Approximate values from a learned model (not simulated directly)

formula & symmetry & system & functional & remark & result \\
\hline
Al₈SbAs₇ & F4̄3m & - & ML-r2SCAN meta-GGA & - & average LTC at 300 K excluding isotope scattering, from r2SCAN Boltzmann transport calculations 62 W/(m·K) \\
Ba2Nb2O7 & Cmc21 & F on O's site, in the growth that favours it most & ML-r²SCAN with HSE06 band edges & further charges may be stable & E_form (E_F at midgap) -1.04 eV \\